These calculated values have been blurred a little, so none is exact

- zinc-blende GaAs (#216), Si–Te defect pair (Si_Ga–Te_As): approximate HSE06 hybrid DFT transition level above valence band (+2/0) 0.92 eV
- HfZrO4 (Pc), In migration by the interstitial mechanism, ordered ferroelectric, charge +3: approximate r2SCAN meta-GGA (remark: r2SCAN's barrier changed by +0.40 eV from the smaller supercell to the larger, so it may not be converged in the cell's size) migration barrier (along [1 0 0]) 2.44 eV
- beta-Ga2O3 (#12), Li–Li defect pair (Li_Ga–Li_i): approximate HSE06 hybrid DFT (remark: the host may rearrange around Li_Ga–Li_i(+2)) binding energy (positive if they attract) (Li_Ga(+1) + Li_i(+1) → Li_Ga–Li_i(+2)) 0.46 eV
- beta-Si3N4, B–Si defect pair (B_Si–Si_N): approximate HSE06 hybrid DFT (remark: B_Si–Si_N(0) can rearrange into a lower defect; B_Si–Si_N can rearrange into a lower defect) binding energy (positive if they attract) (between neutral defects) 4.56 eV